# Surrogate-model predictions for materials that may not exist (not simulated directly)

ML-r²SCAN run on orthorhombic In2GaSi2As3 (Pmn21, no. 31) finished: estimated band gap = 0.7 eV
ML-r2SCAN+rVV10 run on SbNO2F6 (P-1) finished: estimated band gap = 4.3 eV
ML-r²SCAN run on cubic CuPtPd6 (Fm-3m, no. 225) finished: estimated band gap = 0.0 eV
ML-r2SCAN+rVV10 run on tetragonal MgAs2 (I4122, no. 98) finished: estimated band gap = 1.2 eV